Properties predicted by machine learning.

Task: estimate the ML-r²SCAN with HSE06's shift result for melt-quenched amorphous Ta21.4Si5.6P2.3O70.6 (remark: a learned potential made the glass; this method failed a lab check).
Answer: predicted optical band gap (Tauc) 4.8 eV

Q: What does ML-DFT-r2SCAN give for manganese in aluminum at 850 K?
A: The free energy of grain boundary segregation is -0.1 eV.